Estimates, from a fitted model

Columns: ML-estimated band gap energy [eV]; ML-estimated ΔH_f [eV atom⁻¹]; ML-estimated melting point [kelvin]; ML-estimated polycrystalline bulk modulus [GPa]; ML-estimated mean atomic volume [Å³]
Ba3Si0.98Ge0.02O: 0.58 -1.40 1445 43 30.8
NaSbS₃: 2.1 -0.59 699 22 24.6
SnH₅SiI₂.₄O₀.₆N₂: 2.5 -0.65 566 12 19.67
LaGe8P8Ir4: 0.53 -0.57 1522 150 17.13
Cu₂.₀₇Cd₁.₀₆Ga₀.₈₄₂₈Al₀.₀₁₇₂Sn₀.₁Se₄: 1.3 -0.52 1199 62 23.0
As4Te5: 0.65 -0.06 693 37 27.7
Ga0.94In0.06As0.079Sb0.921: 0.64 -0.21 935 57 28.3
CsTmSe2: 3.1 -1.97 1716 40 31.3